Properties predicted by machine learning for real and hypothetical materials (not calculations):

When triclinic SrLi4ZnSiSbAs3 (space group No. 2) is calculated with ML-r²SCAN+rVV10, the predicted min. direct gap (incl. SOC) is 0.70 eV.

We ran ML-r2SCAN meta-GGA on ZrHfIr2Sb2 (space group Pm) and found that its predicted min. direct gap (incl. SOC) is 1.23 eV.

When triclinic YZr3F15 (space group No. 2) is calculated with ML-HSE06 hybrid DFT, the predicted min. direct gap (incl. SOC) is 8.09 eV.

We ran ML-r2SCAN meta-GGA on monoclinic Sr4Sb2Se9 (space group No. 14) and found that its predicted min. direct gap (incl. SOC) is 1.20 eV.

When full-Heusler Ru2VGe is calculated with ML-HSE06 hybrid DFT, the predicted min. direct gap (incl. SOC) is 0.83 eV.

We ran ML-HSE06 hybrid DFT on triclinic K6RbTaTe8 (space group No. 2) and found that its predicted min. direct gap (incl. SOC) is 1.64 eV.

We ran ML-r²SCAN+rVV10 on orthorhombic ZrAg5Te3Rh3S6 (space group No. 19) and found that its predicted min. direct gap (incl. SOC) is 0.49 eV.

When monoclinic Si3RhP7 (space group No. 11) is calculated with ML-r2SCAN meta-GGA, the predicted min. direct gap (incl. SOC) is 0.79 eV.

When trigonal NiMoO4 (space group No. 164) is calculated with ML-GW (G0W0@r²SCAN), the predicted min. direct gap (incl. SOC) is 4.41 eV.

When triclinic ScTlAg2Pb2S6 (space group No. 1) is calculated with ML-HSE06 hybrid DFT, the predicted min. direct gap (incl. SOC) is 1.38 eV.

When orthorhombic Ba2Sc2Te5 (space group No. 62) is calculated with ML-r²SCAN+rVV10, the predicted min. direct gap (incl. SOC) is 0.89 eV.

We ran ML-r²SCAN+rVV10 on monoclinic Ge(NO3)2 (space group No. 4) and found that its predicted min. direct gap (incl. SOC) is 3.23 eV.

We ran ML-r2SCAN meta-GGA on orthorhombic Li2ScPS4 (space group No. 42) and found that its predicted min. direct gap (incl. SOC) is 1.55 eV.

When rhombohedral CrSnS3 (space group No. 148) is calculated with ML-HSE06 hybrid DFT, the predicted min. direct gap (incl. SOC) is 1.64 eV.

We ran ML-HSE06 hybrid DFT on Na2SbAsS4 (space group P2/m) and found that its predicted min. direct gap (incl. SOC) is 1.58 eV.

When MgGa4Se7 (space group Imm2) is calculated with ML-r²SCAN+rVV10, the predicted min. direct gap (incl. SOC) is 1.33 eV.

When trigonal PbYInCl6 (space group No. 163) is calculated with ML-r²SCAN+rVV10, the predicted min. direct gap (incl. SOC) is 3.16 eV.

We ran ML-r²SCAN+rVV10 on orthorhombic Bi3BSe6 (space group No. 36) and found that its predicted min. direct gap (incl. SOC) is 0.71 eV.

We ran ML-r²SCAN+rVV10 on triclinic B4H10TeS2Br4 (space group No. 1) and found that its predicted min. direct gap (incl. SOC) is 2.92 eV.

We ran ML-r²SCAN+rVV10 on Cr3Te3S8O4 (space group C2/c) and found that its predicted min. direct gap (incl. SOC) is 1.08 eV.

We ran ML-HSE06 hybrid DFT on Zr2Ni2InSb (space group I-42d) and found that its predicted min. direct gap (incl. SOC) is 0.60 eV.

We ran ML-r²SCAN+rVV10 on SrMn2O3 (space group P41212) and found that its predicted min. direct gap (incl. SOC) is 1.34 eV.

When monoclinic KHfS2F (space group No. 11) is calculated with ML-r²SCAN+rVV10, the predicted min. direct gap (incl. SOC) is 2.17 eV.

When Na2Tl3PuO6 (space group R-3) is calculated with ML-r2SCAN meta-GGA, the predicted min. direct gap (incl. SOC) is 1.37 eV.

When monoclinic Sb2O2S (space group No. 11) is calculated with ML-r²SCAN+rVV10, the predicted min. direct gap (incl. SOC) is 2.37 eV.

When orthorhombic TmMoO4 (space group No. 74) is calculated with ML-r2SCAN meta-GGA (remark: 4f levels left out), the predicted min. direct gap (incl. SOC) is 0.87 eV.

We ran ML-HSE06 hybrid DFT on monoclinic BaPt2O5 (space group No. 15) and found that its predicted min. direct gap (incl. SOC) is 1.82 eV.

We ran ML-r²SCAN+rVV10 on monoclinic InAlTe3 (space group No. 14) and found that its predicted min. direct gap (incl. SOC) is 1.09 eV.

We ran ML-r2SCAN meta-GGA on monoclinic TlHGeO3 (space group No. 14) and found that its predicted min. direct gap (incl. SOC) is 3.32 eV.

When Sr2Ga2SnGeH2 (space group P21/m) is calculated with ML-HSE06 hybrid DFT, the predicted min. direct gap (incl. SOC) is 1.00 eV.

We ran ML-r²SCAN+rVV10 on CaAgAs (space group F-43m) and found that its predicted min. direct gap (incl. SOC) is 0.20 eV.

When MgGd2Se4 spinel is calculated with ML-GW (G0W0@r²SCAN), the predicted min. direct gap (incl. SOC) is 2.61 eV.